{"compound": "C₁₁H₁₂N₂S", "space_group": "#4", "method": "ML-r2SCAN+rVV10", "ΔHf [eV/atom]": -0.02}
{"compound": "glassy 76.5ZnO-23.5Ta₂O₅ (mol%)", "method": "ML-DFT (r2SCAN)", "remark": "a learned potential made the glass", "εs": 16.5}
{"compound": "Ge–AlGaAs (68.75% Al) heterointerface, pseudomorphic on InP(001)", "method": "ML-HSE06 with spin–orbit coupling", "remark": "this method failed a lab check", "ΔEv (Ge relative to Al₀.₆₈₇₅Ga₀.₃₁₂₅As) [eV]": 0.92}
{"compound": "La₂RhPt₄Sc₃", "space_group": "#115", "method": "ML-DFT (r2SCAN)", "ΔHf [eV/atom]": -1.15}
{"compound": "InGaAs (25% In)–Al₀.₁₈₇₅Ga₀.₈₁₂₅As₀.₈₇₅P₀.₁₂₅ heterointerface, pseudomorphic on GaAs(001)", "method": "ML-HSE06 with spin–orbit coupling", "remark": "this method failed a lab check", "ΔEv (In₀.₂₅Ga₀.₇₅As relative to Al₀.₁₈₇₅Ga₀.₈₁₂₅As₀.₈₇₅P₀.₁₂₅) [eV]": 0.26}
{"compound": "NbCu₆Al", "space_group": "#123", "method": "ML-DFT (r2SCAN)", "G [GPa]": 59}
{"compound": "ScN(001) (rock salt type) with a Pd(001) overlayer", "method": "ML-r2SCAN+rVV10", "remark": "this method failed a lab check", "interface separation energy [J m-2]": 2.19}
{"compound": "glassy 60.5TiO₂-16.3Ta₂O₅-23.3ZrO₂ (mol%)", "method": "ML-r2SCAN+rVV10", "remark": "a learned potential made the glass", "mass density (ρ) [g/cc]": 5.56}
{"compound": "Rb₃Mg₄Bi₂ (110)", "space_group": "#12", "method": "ML-r2SCAN+rVV10", "surface energy per unit area [J m-2]": 0.32}
{"compound": "Ba9Sn4O17", "space_group": "I-4", "method": "ML-DFT (r2SCAN)", "predicted energy band gap [eV]": 3.13}
{"compound": "Li₈Fe₂Cu₁₄Si₇Te", "space_group": "#225", "method": "ML-DFT (LDA)", "bulk modulus B [GPa]": 118}
{"compound": "Al0.0625Ga0.9375As/MgS0.8125Se0.1875 on Ge(110)", "method": "ML-HSE06 with spin–orbit coupling", "remark": "this method failed a lab check", "ΔEv (Al₀.₀₆₂₅Ga₀.₉₃₇₅As relative to MgS₀.₈₁₂₅Se₀.₁₈₇₅) [eV]": 2.37}
{"compound": "Mg₃SeO₆", "space_group": "#148", "system": "Se-site As", "method": "ML-DD-RSH-CAM", "remark": "further charges may be stable", "transition level ε(-1/0) measured from the VBM [eV]": 2.57}
{"compound": "ordered ZnTe₀.₇₅S₀.₂₅", "space_group": "#160", "system": "pair of S_Te and Te_S antisite defects, charge: 0", "method": "ML-DFT (r2SCAN)", "antisite pair formation energy (nearby sites) [eV]": -0.27}
{"compound": "In₀.₁₈₇₅Al₀.₁₈₇₅Ga₀.₆₂₅As–GaP heterointerface, pseudomorphic on GaSb(001)", "method": "ML-HSE06 with spin–orbit coupling", "remark": "this method failed a lab check", "ΔEv (In₀.₁₈₇₅Al₀.₁₈₇₅Ga₀.₆₂₅As relative to GaP) [eV]": 0.02}
{"compound": "amorphous Si38Y36Mg26 oxynitride with 25% N", "method": "an ML model of a learned potential", "mass density (ρ) [g/cc]": 3.85}